Estimated by a model fitted to DFT

| Crystal | Space group | Case | Theory | Remark | Result |
|---|---|---|---|---|---|
| wurtzite GaN | - | complex of arsenic replacing a gallium atom and substitutional scandium on the gallium sublattice | surrogate HSE06 | - | binding energy (positive if they attract) (As_Ga(+2) + Sc_Ga(0) → As_Ga–Sc_Ga(+2)) 0.13 eV |
| Hf0.5Zr0.5O2 in hafnia's polar orthorhombic form, with Hf and Zr in alternate (001) planes | - | Lu_Zr-Ta_Hf pair | estimated HSE06 | shallow levels aren't counted | transition level for -1/-2 relative to the VBM 5.23 eV |
| Ga2O3 | - | Ni on the Ga site paired with a Ga vacancy in charge state -2, β-phase | estimated r2SCAN | - | migration barrier 2.48 eV |
| cubic In2O3 | - | 1NN complex of the C_In substitutional defect with C substituting for O | estimated HSE06 | - | binding energy for C_In(+1) + C_O(+4) → C_In–C_O(+5) 1.97 eV |
| monoclinic HfO2 | - | nearest-neighbor pair of substitutional In on the Hf sublattice and a Be_Hf substitution | surrogate HSE06 | - | binding energy (positive if they attract) (Be_Hf(-2) + In_Hf(-1) → Be_Hf–In_Hf(-3)) -0.15 eV |
| monoclinic ZrO2 | - | lutetium at a zirconium site paired with sulfur substituting for oxygen | ML-predicted HSE06 | - | binding energy (positive if they attract) (Lu_Zr(-1) + S_O(+6) → Lu_Zr–S_O(+5)) 1.48 eV |
| 4H-SiC | - | F on C's site next to interstitial C | estimated HSE06 | - | fixed-charge binding energy (q = 0) 4.67 eV |
| θ-Al2O3 | C2/m | 1NN complex of the F-on-O substitution with an interstitial Be atom | ML-predicted HSE06 | - | neutral binding energy 0.77 eV |